Estimates, from a fitted model

Columns: ML-estimated Debye temperature [K]; ML-estimated coefficient of thermal conductivity [W/(m K)]
TiAs2Ir2: 277 6.4
Cu0.08Al0.92: 462 90
Al3Fe2P2Pd4: 298 6.2
NbTaPVZr: 357 13
CsFePt7S2: 189 4.9
GdCr2Ge2: 315 7.0
LuPd2Si: 271 11
Ce0.05Nd0.95 (P63/mmc): 158 9
TaPtSi0.97Ge0.03: 307 6.9
Fe7B3: 585 24
Mn2.48Fe0.18Mo5B2 (P4/mbm): 492 18
Pd0.3Au0.7: 203 190
LaSi2As2: 326 4.6
CoAlGe (F-43m): 442 32
GdSmDyHoErNi5: 218 15
Pb1.1Bi0.9Pd: 152 14
BaOs2: 152 7.4
LaNi13: 399 39
FeH9POC3Cl3: 255 1.4
LaGeRh: 231 4.9
AsOTe: 197 2.4
NiSiLu: 323 16
LuCoP2: 402 16
MgZrPt2: 222 30